# Properties predicted by machine learning (not simulated directly)

Crystal & Symmetry & Case & Theory & Remark & Formation energy with Fermi level in mid gap [eV] \\
\hline
PtS & P4$_{2}$/m, #84 & phosphorus incorporated on the sulfur sublattice (PS), defect formation energy minimized over growth conditions & ML-r2SCAN with HSE06 band edges & further charges may be stable & 0.9 \\